These notes report only estimates from a machine-learned model of what the named methods would give, not calculations or measurements. Some random noise has been added.

The complex binding energy (sum of the two neutral formation energies minus that of the neutral pair) obtained with ML-predicted HSE06 for the 1NN complex of a single Cl atom replacing Si with Al on the Si sublattice in silicon is 2.3 eV.
Result for a complex of an interstitial Pt atom and one N atom in an interstitial position at nearest-neighbour separation in fluorite CaF2, ML-predicted HSE06 level, complex binding energy (sum of the two neutral formation energies minus that of the neutral pair): 6.3 eV.
ML-predicted HSE06 pair stabilization energy (energy saved by combining two neutral defects into a neutral complex) for a single Bi atom replacing Se and an extra Na atom on the monolayer on neighbouring sites in monolayer WSe2: 1.46 eV.
Density functional theory with ML-predicted r2SCAN+rVV10 puts the relaxed separation work (lower of the values for leaving the impurity on the film or on the substrate) for the NiAl(110)/molybdenum disilicide-type MoSi2(001) stack with 1.3e15 S atoms per square centimetre between the layers (remark: this method has passed no lab check, and failed one on pairs that react) at about 2.52 J/m2.
